Estimated by a model fitted to DFT

| Formula | Functional | Remark | Result |
|---|---|---|---|
| TiW(100) (Fd-3m) [bcc (100)] covered by Tc(10-10) (P6_3/mmc) | ML-r2SCAN+rVV10 | - | ideal work of separation (W_sep) 4.9 J/m2 |
| Ga(010) on V-terminated V3Si(001) (A15 structure) | ML-r2SCAN+rVV10 | this method has passed no lab check, and failed one on pairs that react | separation work 3.5 J/m2 |
| CdSe(0001)B (P6_3mc) covered by InAs(111)A (F-43m) | ML-r2SCAN+rVV10 | - | ideal work of separation (W_sep) 1.5 J/m2 |
| PbBrF(001) (P4/nmm) covered by Nb2GaC(0001) (P6_3/mmc) | ML-r2SCAN+rVV10 | this method failed a lab check: work of separation | ideal work of separation (W_sep) 1.2 J/m2 |